Estimated by a model fitted to DFT

| crystal | symmetry | system | method | remark | result |
|---|---|---|---|---|---|
| 4H-SiC | P63mc | Ga in place of one Si atom paired with a Te_Si substitution | ML-estimated HSE06 | shallow levels aren't counted | +1/0 thermodynamic level (from VBM) 2.68 eV |
| alpha-quartz SiO2 | P3221 | nearest-neighbour pair of Sr occupying one Si site and the O interstitial | estimated HSE06 | shallow levels aren't counted | -1/-2 charge-state transition energy above the VBM 4.3 eV |